Estimated by a model fitted to DFT

surrogate HSE06 gives Ag substituting for C immediately neighbouring a vacancy left by a missing C atom in 3C-SiC (remark: shallow levels aren't counted) a (+2/+1) level measured from the valence band maximum of 0.53 eV. surrogate HSE06 gives the Ca_Ga-Hf_Ga pair in wurtzite GaN (remark: shallow levels aren't counted) a +1/0 thermodynamic level (from VBM) of 0.15 eV. surrogate HSE06 predicts that a complex of a gallium atom occupying an oxygen site and a tin atom occupying a gallium site in β-Ga2O3 (remark: shallow levels aren't counted) has a +4/+2 thermodynamic level (from VBM) of 2.11 eV. ML-predicted HSE06 gives a beryllium atom occupying an yttrium site paired with fluorine on the oxygen site in cubic Y2O3 (remark: shallow levels aren't counted) a ε(0/-1) referenced to the valence band edge of 5.22 eV. ML-HSE06 gives an extra, interstitial O atom beside a F interstitial in bulk hexagonal BN (remark: shallow levels aren't counted) a ε(-1/-3) − E_V of 4.53 eV. ML-estimated HSE06 predicts that a single Si atom replacing Al directly beside Ge on the Al sublattice in rhombohedral LaAlO3 (remark: shallow levels aren't counted) has a ε(+2/+1) above the valence band maximum of 4.85 eV. ML-HSE06 predicts that the nearest-neighbour pair of the Mg_Ga substitutional defect and the Ga-on-Zn substitution in crystalline InGaZnO4, with Ga and Zn ordered in rows (remark: shallow levels aren't counted) has a location of ε(+1/0) above the valence band edge of 0.05 eV. estimated HSE06 gives B on Al's site next to interstitial Li in wurtzite AlN (remark: shallow levels aren't counted) a transition level for +2/+1 relative to the VBM of 0.05 eV. ML-HSE06 predicts that the 1NN complex of I at a site normally held by O with the Cl_O substitutional defect in sapphire (Al2O3) (remark: shallow levels aren't counted) has a +2/0 ionization level above the VBM of 6.87 eV. surrogate HSE06 gives the F_N-I_N complex in sinoite (Si2N2O) (remark: shallow levels aren't counted) a transition level above valence band (+4/+2) of 1.71 eV. ML-estimated HSE06 gives a complex of a lithium atom occupying a molybdenum site and substitutional niobium on the molybdenum sublattice in 2H-MoS2 (P63/mmc) (remark: shallow levels aren't counted) a transition level above valence band (0/-1) of 0.2 eV. ML-HSE06 predicts that Mo on the Zn sublattice with substitutional Al on the Zn site as its nearest neighbour in B4 ZnO (remark: shallow levels aren't counted) has a (+2/+1) level measured from the valence band maximum of 2.33 eV. ML-estimated HSE06 gives the F_i defect directly beside Zn substituting for Ga in zinc-blende GaAs (F-43m) (remark: shallow levels aren't counted) a (0/-2) level measured from the valence band maximum of 0.61 eV. ML-estimated HSE06 gives the I_As-Zr_In pair in CuAu-type InGaAs2 (an ordered alloy) (remark: shallow levels aren't counted) a ε(+3/+1) above the valence band maximum of 0.41 eV. surrogate HSE06 predicts that a nearest-neighbor pair of nickel on the gallium site and carbon substituting for gallium in zinc-blende GaP (remark: shallow levels aren't counted) has an energy of the -1/-2 transition above the valence band top of 1.95 eV. surrogate HSE06 gives a nearest-neighbor pair of a H_i interstitial and a C_Zr substitution in monoclinic ZrO2 (remark: shallow levels aren't counted) a transition level above valence band (+3/+2) of 0.35 eV. ML-estimated HSE06 predicts that W substituting for Cd and the La_Cd substitutional defect side by side in sphalerite-type CdTe (remark: shallow levels aren't counted) has an energy of the +2/+1 transition above the valence band top of 0.71 eV. estimated HSE06 predicts that the Cl-on-O substitution adjacent to one Mn atom in an interstitial position in cubic Sc2O3 (Ia-3) (remark: shallow levels aren't counted) has a transition level above valence band (0/-1) of 5.34 eV. surrogate HSE06 predicts that Al substituting for Ge in the first coordination shell of Si at a site normally held by Ge in rutile GeO2 (P42/mnm) (remark: shallow levels aren't counted) has a 0/-1 charge-state transition energy above the VBM of 0.38 eV. estimated HSE06 predicts that La on Mg's site next to interstitial C in rock-salt MgO (remark: shallow levels aren't counted) has a 0/-1 level, VBM-referenced of 4.76 eV. estimated HSE06 gives the Sn_Si-Cr_i complex in α-quartz SiO2 (P3221) (remark: shallow levels aren't counted) a -1/-2 ionization level above the VBM of 7.48 eV. ML-estimated HSE06 predicts that interstitial Cu beside interstitial Cl in diamond cubic Si (remark: shallow levels aren't counted) has a (+2/+1) level measured from the valence band maximum of 0.47 eV. ML-estimated HSE06 predicts that a single Na atom replacing Hf in the first coordination shell of one O atom in an interstitial position in HfO2 (Pca21) (remark: shallow levels aren't counted) has a ε(-3/-5) referenced to the valence band edge of 2.85 eV. surrogate HSE06 predicts that O on Te's site next to Si on Te's site in zinc-blende ZnTe (remark: shallow levels aren't counted) has an energy of the 0/-2 transition above the valence band top of 0.72 eV. ML-HSE06 gives the Cl_i-N_i pair in zinc-blende ZnS (F-43m) (remark: shallow levels aren't counted) a +2/+1 thermodynamic level (from VBM) of 0.35 eV. ML-predicted HSE06 gives a vacant O site immediately neighbouring La substituting for Hf in HfSiO4 (I41/amd) (remark: shallow levels aren't counted) a transition level for -1/-2 relative to the VBM of 6.66 eV. surrogate HSE06 predicts that the Si_N substitutional defect adjacent to Be on the Si sublattice in beta-Si3N4 (P63/m) (remark: shallow levels aren't counted) has a transition level for +3/+2 relative to the VBM of 1.05 eV. surrogate HSE06 predicts that S on O's site next to interstitial Mn in cubic In2O3 (remark: shallow levels aren't counted) has a +7/+6 level relative to the VBM of 0.07 eV. estimated HSE06 predicts that substitutional Zn on the La sublattice paired with interstitial H in hexagonal La2O3 (P-3m1) (remark: shallow levels aren't counted) has a (-2/-4) level measured from the valence band maximum of 5 eV. ML-estimated HSE06 gives Ga on Sb's site next to Se on Sb's site in zinc-blende GaSb (remark: shallow levels aren't counted) a ε(0/-1) − E_V of 0.08 eV. surrogate HSE06 gives Al substituting for Ti directly beside the Sn_Sr substitutional defect in tetragonal SrTiO3 (I4/mcm) (remark: shallow levels aren't counted) a +1/-1 ionization level above the VBM of 2.67 eV. estimated HSE06 gives the 1NN complex of substitutional Sb on the B site with the V_B defect in zinc-blende BAs (remark: shallow levels aren't counted) a (0/-1) level measured from the valence band maximum of 0.87 eV.